Output of a DFT surrogate for possibly hypothetical materials (not calculations):

ML-DFT-r2SCAN gives a neutral Al vacancy in AlO in Pbca (Al-rich) a formation energy of 4.7 eV.